Rough figures, taken from calculations and perturbed at random

zinc(II) oxide, oxygen-site nitrogen paired with oxygen-site nitrogen by approximate DFT-HSE06 (remark: the host may rearrange around N_O–N_O(+3)) -> (3+/2+) thermodynamic transition level below the conduction band edge 2.02 eV
sinoite (disilicon dinitride oxide), silicon-site aluminum paired with nitrogen-site carbon by approximate DFT-HSE06 -> complex binding energy for Al_{Si} (q = -1) + C_{N} (q = -1) → (Al_{Si}-C_{N}) (q = -2) (isolated defects minus complex) -1.09 eV
cadmium telluride, tellurium divacancy by approximate DFT-HSE06 -> complex binding energy for V_{Te} (q = +2) + V_{Te} (q = +2) → (V_{Te}-V_{Te}) (q = +4) (isolated defects minus complex) -1.05 eV
alpha-stannous oxide in P4/nmm, No. 129, oxygen-site nitrogen paired with tin-site sodium by approximate DFT-HSE06 -> complex binding energy for Fermi energy at the valence band edge (isolated defects minus complex) -0.59 eV
alpha-quartz germania, oxygen-site fluorine paired with oxygen-site fluorine by approximate DFT-HSE06 -> (0/2-) thermodynamic transition level below the conduction band edge 0.22 eV
InGaZnO4 in P2/m, Sn migration by the interstitial mechanism, ordered crystalline, charge +2 by approximate DFT-r2SCAN (remark: r2SCAN's barrier changed by -0.48 eV from the smaller supercell to the larger, so it may not be converged in the cell's size; In r2SCAN a form with the displaced host atom further from the guest, or the host further rearranged, lies up to 0.3 eV below the lowest compact form) -> Em along [0 1 0] 1.53 eV
gallium(III) nitride, nitrogen-site arsenic paired with nitrogen-site fluorine by approximate DFT-HSE06 -> complex binding energy for As_{N} (q = 0) + F_{N} (q = +2) → (As_{N}-F_{N}) (q = +2) (isolated defects minus complex) 0.03 eV
monoclinic HfO2 in P21/c, C on O's site next to N on O's site by approximate DFT-HSE06 (remark: the host may rearrange around C_O–N_O(+5); a level of C_O–N_O may be missing) -> (5+/3+) thermodynamic transition level above the valence band edge 1.64 eV